Output of a DFT surrogate (not simulated directly):

| crystal | functional | interface energy [J/m²] |
|---|---|---|
| ZrCu5 on 3C-SiC(001) | ML-DFT (r2SCAN) | 1.50 |
| Co on Ga2AsSb(001) | ML-DFT (r2SCAN) | 1.72 |
| TiPt8/6H-SiC (000-1) | ML-DFT (r2SCAN) | 0.10 |
| Gd3Si5/InGaP2 (110) | ML-DFT (r2SCAN) | -0.22 |